Within ML-r²SCAN, Sc2TiAl4Si2 (space group I4/mmm) is found to have a universal anisotropy index of 0.209.